Surrogate-model predictions

According to surrogate DFT (r2SCAN), C-vacancy-assisted migration of C-site Sr in 4H-SiC in P6_3mc (q = -4) has a migration barrier of 4.46 eV. At the ML-hybrid DFT (HSE06) level, As migration by the vacancy mechanism in TiO2 in P42/mnm (rutile, on Ti's site, paired with a vacancy of Ti, charge -3) shows a migration barrier of 1.88 eV. At the estimated hybrid DFT (HSE06) level, B migration by the interstitial mechanism in Ga2O3 in C2/m (β-phase, charge +1) shows a migration barrier of 1.19 eV. According to estimated hybrid DFT (HSE06), C migration by the interstitial mechanism in ZnTe in F-43m (zinc-blende, charge 0) has a migration barrier of 0.72 eV.